Formula, Symmetry, System, Functional, Remark, (0/−1) level relative to the valence band maximum [eV]
orthorhombic HgBaSe2, "Pmc21, no. 26", Sb on the Se site, ML-r²SCAN+rVV10 with HSE06 band edges, further charges may be stable, 0.88
monoclinic Cd3LiRbS4, "Cm, no. 8", N on the S site, ML-DFT-HSE06, further charges may be stable, 0.97
monoclinic Be2Ge2AsP3, "C2, no. 5", C on the As site, ML-DFT-HSE06, further charges may be stable, 0.04
triclinic TeSe, "P1, no. 1", F on the Se site, ML-DD-RSH-CAM, further charges may be stable, 0.57
rhombohedral indium borate (InBO3), "R-3c, no. 167", Be on the B site, ML-DFT-HSE06, further charges may be stable, 1.08
monoclinic SrCaC2O6, "P21/m, no. 11", Cl on the O site, ML-r²SCAN with HSE06 band edges, further charges may be stable, 3.67
AgAl3As2Se2, P-4m2, Mg on Al's site, ML-r²SCAN with HSE06 band edges, further charges may be stable, 0.17
orthorhombic GaTeCl, "Pnnm, no. 58", Si on the Te site, ML-DFT-HSE06, further charges may be stable, 1.57
β-calcium tetraborate, -, N on the O site, ML-DFT-HSE06, further charges may be stable, 2.32
trigonal ordered Ge0.75Si0.25O2, "P3221, no. 154", Ga on the Ge site, ML-DFT-HSE06, further charges may be stable, 1.48
rhombohedral ordered Mg0.75Zn0.25O, "R-3m, no. 166", Cl on the O site, ML-DFT-HSE06, further charges may be stable, 5.26
Al5C3N, P63mc, B on C's site, ML-r²SCAN with HSE06 band edges, further charges may be stable, 0.16
rhombohedral SrZr4V6O24, "R-3, no. 148", Zr on the Sr site, ML-DD-RSH-CAM, further charges may be stable, 5.62
tetragonal ZnCd2MgTe4, "I-4, no. 82", Co on the Mg site, ML-r²SCAN+rVV10 with HSE06 band edges, further charges may be stable, 1.75
trigonal LaGeTe3, "P-31m, no. 162", missing Ge atom, ML-DFT-HSE06, further charges may be stable, 0.94
monoclinic Ba2B4Se13, "P21/c, no. 14", Cu on the Se site, ML-r²SCAN with HSE06 band edges, further charges may be stable, 1.04